Estimates, from a fitted model

# ML-estimated band gap energy [eV]; ML-estimated total thermal conductivity [W/mK]; ML-estimated mean atomic volume [Å³]
W0.85Mo0.15Cl6 2.24 1.26 25.9
V₂Te₀.₀₄O₄.₉₆ 2.15 3.23 12.69
Cs₂Si₀.₈₉In₀.₁₅I₅.₈₅ 1.69 0.378 43.8
Te0.7O0.3 1.11 1.91 25.1
Pb₀.₈Sn₀.₂Se₀.₉Te₀.₁ 0.10 0.90 29.0
Al₃Cd₂Ag₃Se₈ 2.15 0.65 25.1
BiCoS₀.₇Se₀.₃O (P4/nmm) 0.74 1.60 16.78
CdAsS₃ 2.38 1.14 22.6
K6Ta2.22Nb1.78S25 1.98 0.94 24.8
KTmSiS₄ 3.53 1.48 24.2
Nd₂EuSe₄ 1.47 1.13 26.7
Ir₀.₉₁Se₁.₈O₀.₂ 0.72 4.02 18.54
ordered Hg₀.₅Mg₀.₅Se 1.46 1.10 27.0
Nd5Ti2AgS5O7 1.94 1.55 16.83
KLaSnS₄ (P2₁) 2.77 1.06 27.7
Cs₃Sb₀.₀₇Bi₁.₉₃Cl₉ 3.10 0.298 33.6
Ba0.6Eu0.4Cd2Sb2 0.31 1.08 30.6
CsLi₂BSe₃ 3.14 0.89 26.6
Cu₂.₉K₀.₁PS₃Se 2.21 1.40 18.79
Sn(SbO₃)₂ (P3̄1m) 2.87 5.9 13.41
CuGa₀.₆₉Al₀.₃₁O₂ 2.65 5.1 10.93
BaAgSbSe₃ 1.57 0.437 28.3
RbGaSe2O6 (P63mc) 4.96 1.71 15.62
PrH5CS2NO8 5.69 1.00 10.79